Machine-learning estimates for materials that may not exist (not calculations)

Compound & Symmetry & Theory & Predicted energy gap including spin-orbit interaction [eV] \\
\hline
tetragonal Rh$_{15}$Ge$_4$Te & P4/mmm, #123 & ML-r²SCAN & 0.00 \\